- P6<sub>3</sub>/mmc Ti<sub>2</sub>AlC(0001)/R-3m Ba<sub>3</sub>V<sub>2</sub>O<sub>8</sub>(01-12) interface: ML-r2SCAN+rVV10 (remark: this method failed a lab check) work of separation 1.82 J/m²
- Rh<sub>20</sub>Ca<sub>7</sub>B<sub>14</sub> (space group Fmmm), (133) facet: ML-LDA work function 4.07 eV
- Ba<sub>5</sub>Ge<sub>2</sub>N<sub>6</sub> (space group C2/m): ML-HSE06 estimated energy band gap 2.23 eV
- a-Hf<sub>0.58</sub>Ba<sub>0.38</sub>Ti<sub>0.04</sub>O<sub>1.62</sub>: ML-r2SCAN+rVV10 (remark: a learned potential made the glass) mass density (ρ) 7.28 g cm⁻³
- Hg<sub>27</sub>SeS<sub>26</sub> (space group F-43m): ML-HSEsol estimated energy band gap 0.39 eV
- GaTeCl (space group Pnnm), Si on Ga's site: ML-r2SCAN+rVV10 with HSE06 band edges (remark: further charges may be stable) (0/+) donor level above the valence band 2.11 eV
- Al2O3-La2O3-SiO2 glass (41.1 mol% La2O3 and 13.1 mol% SiO2, balance Al2O3): an ML model of a learned potential mass density (ρ) 4.59 g cm⁻³
- Al0.1875Ga0.8125As/In0.375Al0.625As0.75P0.25 on In0.375Ga0.625As(001): ML-HSE06+SOC (remark: this method failed a lab check) barrier height for holes going from Al<sub>0.1875</sub>Ga<sub>0.8125</sub>As to In<sub>0.375</sub>Al<sub>0.625</sub>As<sub>0.75</sub>P<sub>0.25</sub> 0.41 eV
- CsK2Dy3Te6 (space group P1), at 300 K: ML-r2SCAN+rVV10 isotopically pure lattice thermal conductivity 1.21 W/mK
- Cu<sub>2</sub>Pd<sub>9</sub>Mg (space group P4/mmm): ML-r²SCAN shear modulus μ 48.5 GPa
- crystalline CuRh/a-Al<sub>2</sub>O<sub>3</sub>, with 7 interfacial O atoms per nm²: ML-r²SCAN (remark: a learned potential made the glass; this method failed a lab check) effective work function (EWF) 6.37 eV
- copper(I) orthovanadate (space group C2/m): ML-r2SCAN+U (remark: without LO-TO splitting) highest optical phonon frequency at Γ 777 cm-1
- Ti<sub>3</sub>Al<sub>3</sub>La<sub>5</sub>O<sub>18</sub> (space group P3): ML-HSE06 formation enthalpy -3.42 eV per atom
- Ga56Sb27Ge17 glass: ML-r2SCAN with HSE06's shift (remark: a learned potential made the glass; this method failed a lab check) estimated Tauc optical gap 0.50 eV
- LaKGeS<sub>4</sub> (space group P2<sub>1</sub>), vanadium at the La position, in the growth regime where the defect forms most readily: ML-r2SCAN+rVV10 with HSE06 band edges (remark: further charges may be stable) E<sub>form</sub> (E<sub>F</sub> at midgap) 1.32 eV
- BeCa<sub>2</sub>Sb<sub>2</sub> (space group Ibam), (110) facet: ML-r2SCAN+rVV10 surface energy per unit area 0.74 J/m²
- FeGa<sub>2</sub>Se<sub>3</sub>O<sub>10</sub> (space group C2/c), for T = 300 K: ML-r2SCAN+U isotopically pure lattice thermal conductivity 3.09 W/mK
- B6AsN4 (space group P3), (12-31) surface: ML-r²SCAN NH<sub>3</sub> adsorption energy (r2SCAN) -1.62 eV
- P6/mmm TiB<sub>2</sub>(0001) on Cm ScAl<sub>3</sub>N<sub>4</sub>(010) [wurtzite (11-20)]: ML-r2SCAN+rVV10 with HSE06 band edges (remark: this method failed a lab check) Φ<sub>Bn</sub> 1.80 eV
- ZrO(OH)2 (space group P21/c), (010) surface, from the bulk band edges: ML-r²SCAN ionization potential (IP) 6.53 eV
- KGaS2 (space group R-3m), interstitial Ga, in the growth that favours it most: ML-r2SCAN+rVV10 with HSE06 band edges (remark: further charges may be stable) E<sub>form</sub> (E<sub>F</sub> at midgap) 1.44 eV
- LiBNiF6 (space group P21/c): ML-HSE06 ε<sub>∞</sub> 2.01
- I4/mcm TlSe(110)/Fd-3m Si(110) interface: ML-r2SCAN+rVV10 (remark: this method failed a lab check) work of separation 1.17 J/m²
- Ga<sub>2</sub>SrB<sub>2</sub>O<sub>7</sub> (space group Cmcm): ML-HSE06 with spin-orbit coupling where it matters, over all directions conduction-band effective mass 0.48 m0